orthorhombic CaAg (111)/hexagonal AgCoO2 (0001) Schottky contact by ML-r2SCAN+rVV10 with HSE06 band edges (remark: this method failed a lab check) => n-type barrier height 1.02 eV